{"formula": "VH2 on H-terminated diamond(110)", "xc": "ML-r2SCAN with HSE06 band edges", "remark": "this method failed a lab check", "E_c − E_F at the interface [eV]": 4.91}
{"formula": "Ti3Rh5 deposited on diamond(001)", "xc": "ML-r2SCAN with HSE06 band edges", "remark": "this method failed a lab check", "E_c − E_F at the interface [eV]": 4.17}
{"formula": "Mg2La deposited on In2AsP(001)", "xc": "ML-r2SCAN with HSE06 band edges", "remark": "this method failed a lab check", "E_c − E_F at the interface [eV]": -0.36}
{"formula": "RuSb deposited on Ge(111)", "xc": "ML-r2SCAN with HSE06 band edges", "remark": "this method failed a lab check", "E_c − E_F at the interface [eV]": 0.63}
{"formula": "ScGe on diamond(110)", "xc": "ML-r2SCAN with HSE06 band edges", "remark": "this method failed a lab check", "E_c − E_F at the interface [eV]": 4.29}
{"formula": "Hf5Sn3 deposited on 4H-SiC(000-1)", "xc": "ML-r2SCAN with HSE06 band edges", "remark": "this method failed a lab check", "E_c − E_F at the interface [eV]": 1.21}
{"formula": "MgAg on α-Ga2O3(0001)", "xc": "ML-r2SCAN with HSE06 band edges", "remark": "this method failed a lab check", "E_c − E_F at the interface [eV]": 0.09}
{"formula": "Ti3Cu4 deposited on Ge(001)", "xc": "ML-r2SCAN with HSE06 band edges", "remark": "this method failed a lab check", "E_c − E_F at the interface [eV]": 0.47}
{"formula": "Sc3In on AlGaN2(0001)", "xc": "ML-r2SCAN with HSE06 band edges", "remark": "this method failed a lab check", "E_c − E_F at the interface [eV]": 1.39}
{"formula": "Ir2Si deposited on GaN(000-1)", "xc": "ML-r2SCAN with HSE06 band edges", "remark": "this method failed a lab check", "E_c − E_F at the interface [eV]": 0.61}
{"formula": "AuCu deposited on 3C-SiC(110)", "xc": "ML-r2SCAN with HSE06 band edges", "remark": "this method failed a lab check", "E_c − E_F at the interface [eV]": 0.55}
{"formula": "TiNi on H-terminated diamond(001)", "xc": "ML-r2SCAN with HSE06 band edges", "remark": "this method failed a lab check", "E_c − E_F at the interface [eV]": 4.55}
{"formula": "MgAu on diamond(001)", "xc": "ML-r2SCAN with HSE06 band edges", "remark": "this method failed a lab check", "E_c − E_F at the interface [eV]": 4.56}
{"formula": "Er5Si3 deposited on Si(001), with La segregation", "xc": "ML-r2SCAN with HSE06 band edges", "remark": "this method failed a lab check; 4f levels left out", "E_c − E_F at the interface [eV]": 0.20}
{"formula": "ZrNi2Ga deposited on AlGaN2(10-10)", "xc": "ML-r2SCAN with HSE06 band edges", "remark": "this method failed a lab check", "E_c − E_F at the interface [eV]": 1.76}
{"formula": "LaGa2 on Si(110), with segregated Sn", "xc": "ML-r2SCAN with HSE06 band edges", "remark": "this method failed a lab check", "E_c − E_F at the interface [eV]": 0.44}